compound	space group	functional	result
Sc3YS6	R-3	ML-r2SCAN and r2SCAN+rVV10	optical permittivity ε_opt 6.4
MgZn2Se3	Imm2	ML-r2SCAN	optical permittivity ε_opt 5.5
Ga7AlSe20	#8	ML-HSE06	optical permittivity ε_opt 7.8
BaZnAl2S5	#12	ML-r2SCAN	r2SCAN electronic dielectric constant 4.5
melilite-type Ca2CoSi2O7	-	ML-HSE06, on the structure from r2SCAN+U	optical permittivity ε_opt 2.8
MgSc2S4	P21212	ML-r2SCAN	r2SCAN electronic dielectric constant 6.4
CsNaFe2Si2O8	#4	ML-HSE06	optical permittivity ε_opt 2.7
Be4B6O12S	#186	ML-r2SCAN	optical permittivity ε_opt 3.1
Sr3ZnO4	#123	ML-r2SCAN	r2SCAN electronic dielectric constant 3.9
Ga2TeSe	#150	ML-HSEsol	optical permittivity ε_opt 7.8
HfB2O5	P3121	ML-r2SCAN	optical permittivity ε_opt 3.3
Nb2FePdSn2	#122	ML-r2SCAN	optical permittivity ε_opt 25
Al2GeSe	#122	ML-HSE06, on the structure from HSEsol	ε∞ (HSE06) 9
Mg3AlGeTe3Se3	#38	ML-r2SCAN	optical permittivity ε_opt 6.6
Cu6Y2Co4O15	#13	ML-r2SCAN+U and PBEsol+U	optical permittivity ε_opt 9
C6H15BrN3LiO3	#159	ML-HSE06	optical permittivity ε_opt 2.5
CeYO3	#62	ML-r2SCAN+U and HSE06	optical permittivity ε_opt 4.0
Mn2CuF8	#12	ML-HSE06	optical permittivity ε_opt 3.1
Ge2NbO6	Pc	ML-HSE06	optical permittivity ε_opt 4.0
Sr2LuCu2NbO8	#140	ML-HSE06	optical permittivity ε_opt 4.7
SnNb2O6	#15	ML-HSE06	optical permittivity ε_opt 5.8
MnNb2O6	#136	ML-HSE06	optical permittivity ε_opt 5.4
HgZnBeTe3	#20	ML-r2SCAN	r2SCAN electronic dielectric constant 9
La2ScCrS6	#14	ML-HSE06	optical permittivity ε_opt 7.4
CaFeOSe	P63mc	ML-r2SCAN and HSE06	optical permittivity ε_opt 5.2
BaCa3Ti4O12	I4mm	ML-HSE06, on the structure from r2SCANh	ε∞ (HSE06) 4.9
CaCdSe2	#166	ML-HSE06	optical permittivity ε_opt 6.4
PbNiTeO6	#163	ML-r2SCAN+U and HSE06	optical permittivity ε_opt 4.8
Al4(P2Se6)3	C2	ML-HSE06	optical permittivity ε_opt 6.9
Gd2Ta2O5	Pm	ML-r2SCAN and PBEsol+U	optical permittivity ε_opt 10
LaAl3O6	#189	ML-HSE06	optical permittivity ε_opt 3.3
H23C26N3O17	#65	ML-r2SCAN+U and HSE06	optical permittivity ε_opt 2.7